Surrogate-model predictions

YMg(110) [Pm-3m] deposited on PtCoO2(0001) [R-3m] was studied in estimated r²SCAN+rVV10, where its ideal work of separation equals 5.48 J/m2.

Pd3Sn(111) [Pm-3m] deposited on gallium phosphate (10-10) [P3121] was studied in estimated r²SCAN+rVV10 (remark: this method failed a lab check: work of separation), where its ideal work of separation equals 0.6 J/m2.

Within estimated r²SCAN+rVV10, nickel(110) [Fm-3m] deposited on niobium diselenide (0001) [P63/mmc] is found to have an ideal work of separation of 1.96 J/m2.

thallium(10-11) [P63/mmc] deposited on ThGe(100) [Fm-3m] was studied in estimated r²SCAN+rVV10, where its ideal work of separation equals 1.13 J/m2.

Within estimated r²SCAN+rVV10, P63/mmc InGaO3(11-20) on I4/m Ba2CaWO6(110) is found to have an ideal work of separation of 2.05 J/m2.

Within estimated r²SCAN+rVV10, barium selenide (100) [Fm-3m] deposited on Rb2CaH4(001) [I4/mmm] is found to have an ideal work of separation of 0.52 J/m2.

gallium(010)/beryllium oxide (10−10) was studied in estimated r²SCAN+rVV10 (remark: this method failed a lab check: a work of adhesion's change between two substrates), where its ideal work of separation equals 0.37 J/m2.

Within estimated r²SCAN+rVV10, P42/mmc PtS(101) on Fm-3m RbI(110) is found to have an ideal work of separation of 0.68 J/m2.

ScPd3(110) [Pm-3m] deposited on calcium titanate (100) [Pnma] was studied in estimated r²SCAN+rVV10 (remark: this method failed a lab check: work of separation), where its ideal work of separation equals 2.02 J/m2.

Within estimated r²SCAN+rVV10, gadolinium antimonide (100) [Fm-3m] deposited on LaGa2(10-12) [P6/mmm] is found to have an ideal work of separation of 1.81 J/m2.

Within estimated r²SCAN+rVV10, titanium disilicide (021) [Cmcm] deposited on LaPb3(110) [Pm-3m] is found to have an ideal work of separation of 1.68 J/m2.

Within estimated r²SCAN+rVV10, Cu3Sn(100) [Pmmn] deposited on YRh2(111) [Fd-3m] is found to have an ideal work of separation of 3.04 J/m2.

Sr(001) on HfO2(101) (tetragonal zirconia structure) was studied in estimated r²SCAN+rVV10 (remark: this method failed a lab check: a work of adhesion's change between two substrates), where its ideal work of separation equals 0.92 J/m2.

Within estimated r²SCAN+rVV10, hafnium(0001)/lanthanum gallate (100) (remark: this method failed a lab check: a work of adhesion's change between two substrates) is found to have an ideal work of separation of 3.44 J/m2.

Fd-3m SrPd2(110) on R-3c LaAlO3(01-12) was studied in estimated r²SCAN+rVV10 (remark: this method failed a lab check: work of separation), where its ideal work of separation equals 1.54 J/m2.

Within estimated r²SCAN+rVV10, KInTe2(100) [I4/mcm] deposited on lead selenide (111) [Fm-3m] is found to have an ideal work of separation of 0.29 J/m2.